Predictions of a model fitted to DFT for possibly hypothetical materials (not first-principles results)

When the CaSnO3/LaIn0.5Al0.5O3 heterojunction, (001) orientation, at the in-plane lattice constant of NdGaO3 is calculated with an ML model of a dielectric-dependent hybrid with spin–orbit coupling (remark: this method failed a lab check), the electron barrier from the first layer into the second is 1.83 eV. When the LaScO3/Ca0.5Ba0.5SnO3 heterojunction, (001) orientation, at the in-plane lattice constant of SrTiO3 is calculated with an ML model of a dielectric-dependent hybrid with spin–orbit coupling (remark: this method failed a lab check), the electron barrier from the first layer into the second is -2.69 eV. When the Ag0.5K0.5TaO3/Pb0.5Ca0.5SnO3 heterojunction, (001) orientation, at the in-plane lattice constant of GdScO3 is calculated with an ML model of a dielectric-dependent hybrid with spin–orbit coupling (remark: this method failed a lab check), the electron barrier from the first layer into the second is 0.44 eV. When the KNbO3/AgTaO3 heterojunction, (001) orientation, at the in-plane lattice constant of Ba0.5Pb0.5Sn0.5Ti0.5O3 is calculated with an ML model of a dielectric-dependent hybrid with spin–orbit coupling (remark: this method failed a lab check), the electron barrier from the first layer into the second is 0.76 eV. When LaAl0.5Sc0.5O3/Y0.5Bi0.5Sc0.25Lu0.75O3 on SrTiO3(001) is calculated with an ML model of a dielectric-dependent hybrid with spin–orbit coupling (remark: this method failed a lab check), the electron barrier from the first layer into the second is -1.12 eV. We ran an ML model of a dielectric-dependent hybrid with spin–orbit coupling on the β-Ga0.5Al1.5O3/β-Ga1.25Al0.75O3 heterojunction, (001) orientation, at the in-plane lattice constant of β-Al1.25In0.5Ga0.25O3 (remark: this method failed a lab check) and found that its electron barrier from the first layer into the second is -0.64 eV. We ran an ML model of a dielectric-dependent hybrid with spin–orbit coupling on the YScO3/LaSc0.75Al0.25O3 heterojunction, (001) orientation, at the in-plane lattice constant of PbTiO3 (remark: this method failed a lab check) and found that its electron barrier from the first layer into the second is -0.44 eV. We ran an ML model of a dielectric-dependent hybrid with spin–orbit coupling on the BiScO3/PbSn0.75Zr0.25O3 heterojunction, (001) orientation, at the in-plane lattice constant of BaSnO3 (remark: this method failed a lab check) and found that its electron barrier from the first layer into the second is 0.10 eV. When the β-Ga1.5In0.5O3/β-Al0.25In0.25Ga1.5O3 heterojunction, (010) orientation, at the in-plane lattice constant of β-AlIn0.5Ga0.5O3 is calculated with an ML model of a dielectric-dependent hybrid with spin–orbit coupling (remark: this method failed a lab check), the electron barrier from the first layer into the second is 0.45 eV. We ran an ML model of a dielectric-dependent hybrid with spin–orbit coupling on the AgNb0.5Ta0.5O3/CaTi0.5Hf0.5O3 heterojunction, (001) orientation, at the in-plane lattice constant of PrScO3 (remark: this method failed a lab check) and found that its electron barrier from the first layer into the second is 1.14 eV. When the Sr0.5Ba0.5HfO3/BiY0.5In0.5O3 heterojunction, (001) orientation, at the in-plane lattice constant of SrTiO3 is calculated with an ML model of a dielectric-dependent hybrid with spin–orbit coupling (remark: this method failed a lab check), the electron barrier from the first layer into the second is -0.95 eV. When the β-Ga1.25Al0.75O3/β-Al0.75In0.5Ga0.75O3 heterojunction, (010) orientation, at the in-plane lattice constant of β-Al1.25In0.5Ga0.25O3 is calculated with an ML model of a dielectric-dependent hybrid with spin–orbit coupling (remark: this method failed a lab check), the electron barrier from the first layer into the second is -0.77 eV. When β-Al1.25Ga0.75O3/β-Al0.75Ga1.25O3 on β-Al0.5Ga1.5O3(−201) is calculated with an ML model of a dielectric-dependent hybrid with spin–orbit coupling (remark: this method failed a lab check), the electron barrier from the first layer into the second is -0.47 eV. When the Pb0.5Ca0.5ZrO3/Y0.5La0.5ScO3 heterojunction, (001) orientation, at the in-plane lattice constant of KNbO3 is calculated with an ML model of a dielectric-dependent hybrid with spin–orbit coupling (remark: this method failed a lab check), the electron barrier from the first layer into the second is 0.89 eV. We ran an ML model of a dielectric-dependent hybrid with spin–orbit coupling on the β-Ga1.25Al0.75O3/β-Ga1.75In0.25O3 heterojunction, (010) orientation, at the in-plane lattice constant of β-Al0.75Ga1.25O3 (remark: this method failed a lab check) and found that its electron barrier from the first layer into the second is -1.09 eV. When the Sr0.5Ba0.5ZrO3/LaLuO3 heterojunction, (001) orientation, at the in-plane lattice constant of SrTi0.75Ge0.25O3 is calculated with an ML model of a dielectric-dependent hybrid with spin–orbit coupling (remark: this method failed a lab check), the electron barrier from the first layer into the second is 1.96 eV. We ran an ML model of a dielectric-dependent hybrid with spin–orbit coupling on the La0.5Y0.5Al0.5In0.5O3/YLu0.25Ga0.75O3 heterojunction, (001) orientation, at the in-plane lattice constant of SrZr0.5Hf0.5O3 (remark: this method failed a lab check) and found that its electron barrier from the first layer into the second is -0.18 eV. When SrZr0.5Sn0.5O3/KSbO3 on YScO3(001) is calculated with an ML model of a dielectric-dependent hybrid with spin–orbit coupling (remark: this method failed a lab check), the electron barrier from the first layer into the second is -4.04 eV. When the β-Al0.25In0.5Ga1.25O3/β-AlGaO3 heterojunction, (001) orientation, at the in-plane lattice constant of β-Ga2O3 is calculated with an ML model of a dielectric-dependent hybrid with spin–orbit coupling (remark: this method failed a lab check), the electron barrier from the first layer into the second is 1.09 eV. We ran an ML model of a dielectric-dependent hybrid with spin–orbit coupling on AgNbO3/Sr0.5Ca0.5Hf0.25Sn0.75O3 on K0.5Na0.5TaO3(001) (remark: this method failed a lab check) and found that its electron barrier from the first layer into the second is 1.96 eV. We ran an ML model of a dielectric-dependent hybrid with spin–orbit coupling on the CaZrO3/LaY0.5Al0.5O3 heterojunction, (001) orientation, at the in-plane lattice constant of Ba0.5Sr0.5HfO3 (remark: this method failed a lab check) and found that its electron barrier from the first layer into the second is 0.96 eV. When the β-Al0.75In0.5Ga0.75O3/β-In0.5Al1.5O3 heterojunction, (010) orientation, at the in-plane lattice constant of β-Al0.25Ga1.75O3 is calculated with an ML model of a dielectric-dependent hybrid with spin–orbit coupling (remark: this method failed a lab check), the electron barrier from the first layer into the second is 0.90 eV. We ran an ML model of a dielectric-dependent hybrid with spin–orbit coupling on the LaScO3/AgNbO3 heterojunction, (001) orientation, at the in-plane lattice constant of La0.5Y0.5Al0.25Lu0.75O3 (remark: this method failed a lab check) and found that its electron barrier from the first layer into the second is -3.19 eV. When the BaTi0.5Sn0.5O3/NaTaO3 heterojunction, (001) orientation, at the in-plane lattice constant of NdGaO3 is calculated with an ML model of a dielectric-dependent hybrid with spin–orbit coupling (remark: this method failed a lab check), the electron barrier from the first layer into the second is -0.79 eV. We ran an ML model of a dielectric-dependent hybrid with spin–orbit coupling on the Pb0.5Ba0.5ZrO3/LaLu0.75Al0.25O3 heterojunction, (001) orientation, at the in-plane lattice constant of BaSnO3 (remark: this method failed a lab check) and found that its electron barrier from the first layer into the second is 2.07 eV. We ran an ML model of a dielectric-dependent hybrid with spin–orbit coupling on the β-Ga1.75In0.25O3/β-Ga0.75Al1.25O3 heterojunction, (−201) orientation, at the in-plane lattice constant of β-Ga2O3 (remark: this method failed a lab check) and found that its electron barrier from the first layer into the second is 1.06 eV. When the KNbO3/Sr0.5Ba0.5TiO3 heterojunction, (001) orientation, at the in-plane lattice constant of LaLuO3 is calculated with an ML model of a dielectric-dependent hybrid with spin–orbit coupling (remark: this method failed a lab check), the electron barrier from the first layer into the second is 0.40 eV. We ran an ML model of a dielectric-dependent hybrid with spin–orbit coupling on the CaZrO3/Ca0.5Sr0.5HfO3 heterojunction, (001) orientation, at the in-plane lattice constant of SrTiO3 (remark: this method failed a lab check) and found that its electron barrier from the first layer into the second is 0.26 eV. When KTa0.75Nb0.25O3/SrHfO3 on LaSc0.5In0.5O3(001) is calculated with an ML model of a dielectric-dependent hybrid with spin–orbit coupling (remark: this method failed a lab check), the electron barrier from the first layer into the second is 2.65 eV. When the β-Al1.25In0.5Ga0.25O3/β-Ga0.5Al1.5O3 heterojunction, (010) orientation, at the in-plane lattice constant of β-In0.25Ga1.75O3 is calculated with an ML model of a dielectric-dependent hybrid with spin–orbit coupling (remark: this method failed a lab check), the electron barrier from the first layer into the second is 0.93 eV. We ran an ML model of a dielectric-dependent hybrid with spin–orbit coupling on the β-Ga0.75Al1.25O3/β-Ga1.75In0.25O3 heterojunction, (001) orientation, at the in-plane lattice constant of β-Al0.75Ga1.25O3 (remark: this method failed a lab check) and found that its electron barrier from the first layer into the second is -1.39 eV. We ran an ML model of a dielectric-dependent hybrid with spin–orbit coupling on the β-Al0.25Lu0.25Ga1.5O3/β-Ga1.25Al0.75O3 heterojunction, (−201) orientation, at the in-plane lattice constant of β-Ga2O3 (remark: this method failed a lab check) and found that its electron barrier from the first layer into the second is 0.24 eV.